Learned estimates of DFT results for materials that may not exist:

When cubic Zr4TiC5 (111) in Im-3m, #229 is calculated with an ML model of the study of adsorption in HSE06 (starting from r2SCAN's structures), the adsorption energy E_ads of OH calculated with the HSE06 hybrid functional is -1.49 eV.